# A fitted model's guesses for real and hypothetical materials

BaSrTeMoS3O3 (No. 87)
functional: ML-r2SCAN
estimated Eg^dir (with SOC): 1.31 eV

Cs3NbO4 (No. 2)
functional: ML-r2SCAN
estimated Eg^dir (with SOC): 4.25 eV

ZnPTe3 (No. 162)
functional: ML-HSE06
estimated Eg^dir (with SOC): 1.17 eV

Sr2SiSe4 (No. 21)
functional: ML-HSE06
estimated Eg^dir (with SOC): 3.20 eV